ML-DD-RSH-CAM predicts that the point defect V_O in Sb₁₄Mo₅O₃₆ (No. 64) (remark: further charges may be stable) has a donor level (+1/0) above Ev of 3.15 eV.

ML-DFT (r2SCAN) gives Ba₆Ca₉La₂H₃₆ (No. 164) (remark: without LO-TO splitting) a highest-frequency Γ mode without LO–TO splitting of 1303 cm^-1.

ML-DFT (r2SCAN) gives NbMo2TcGa3Al17 (P312) a modulus of rigidity (G) of 102 GPa.

ML-DFT (r2SCAN) predicts that LaSc₅Ru₆ (No. 71) has a formation energy of -0.48 eV/atom.

ML-DFT (r2SCAN) gives the In₈Zn₇RhO₁₆ (120) surface (No. 12) an E_vac − EF of 4.04 eV.

ML-DFT (r2SCAN) gives Y₇Pd₂Te₂ (No. 44) an estimated bandgap energy of 0.00 eV.

ML-DFT (r2SCAN) predicts that Ni with Mg in solid solution (550 K) has a Gibbs free energy of grain boundary segregation of -0.58 eV.

ML-r²SCAN with HSE06's shift gives non-crystalline (TiO₂)₀.₈₇₆(Bi₂O₃)₀.₁₂₄ (remark: a learned potential made the glass; this method failed a lab check) an estimated band gap energy by the Tauc method of 3.73 eV.

ML-r²SCAN+rVV10 with HSE06 band edges gives CuZn(110)/Si-terminated La₂SiO₅(010) a φBn of 2.31 eV.

an ML model of a dielectric-dependent hybrid+SOC gives PbSnO3/SrTiO3 on PrScO3(001) (remark: this method failed a lab check) a valence band offset of PbSnO₃ with respect to SrTiO₃ of 0.22 eV.

ML-DFT (r2SCAN) gives the point defect V_Al⁰ in LaAg₇Al₅ (No. 44) (Al-rich growth conditions) a formation energy of 1.07 eV.

ML-r²SCAN+rVV10 gives Na₃LaY₂Te₆ (No. 12) a me* of 0.50 mₑ.

ML-DFT (r2SCAN) gives the point defect V_O⁰ in Hg₈Ir₈O₂₇ (No. 115) (O-rich growth conditions) a formation energy of 0.34 eV.

ML-r²SCAN on a learned potential's paths predicts that Ge vacancy hopping in germanium carbide (No. 186) (ion charge: 3, path: the easiest) has a barrier height for migration of 2.13 eV.

an ML model of a dielectric-dependent hybrid+SOC predicts that the KNbO₃–LaₓY₁₋ₓScO₃ (x = 0.5) heterointerface, (001) orientation, at the in-plane lattice constant of PbTiO₃ (remark: this method failed a lab check) has a conduction band offset of La₀.₅Y₀.₅ScO₃ with respect to KNbO₃ of 3.43 eV.

ML-DFT (r2SCAN) gives non-crystalline (BaO)₀.₇₃(TiO₂)₀.₂₇ (remark: a learned potential made the glass) a DC dielectric constant of 16.2.